# A fitted model's guesses (not calculations)

CoIn(101) slab (space group Pmma) / ML-DFT (r2SCAN) / E_vac − E_F 4.31 eV
copper tungsten sulfide(100) slab (space group P-42c) / ML-DFT (r2SCAN) / surface energy σ 0.32 J/m^2
fcc metallic rhodium, dilute Se solute / ML-DFT (r2SCAN) / heat of solution ΔH_sol from the pure element 1.02 eV
Na16V4S9O9 (space group P213) / ML-DFT (r2SCAN) / electron band mass 19.1 mₑ
melt-quenched amorphous Si0.65Ta0.35O1.954N0.147 / ML-DFT (r2SCAN) (remark: a learned potential made the glass) / ΔE_f -2.76 eV atom⁻¹
Ge(110) contacted by AuAl2 / ML-r²SCAN with HSE06 band edges (remark: this method failed a lab check) / barrier height Φ_Bn 0.67 eV
PbSnW2O8 (space group C2), migration of the tungsten interstitial, ion charge: 2, path: the easiest / ML-HSE06 on a learned potential's paths / diffusion barrier 1.49 eV
Be6Zn2GePtSe9 (space group C2/c) / ML-r²SCAN+rVV10 (remark: without LO-TO splitting) / highest optical phonon frequency at Γ 580 cm-1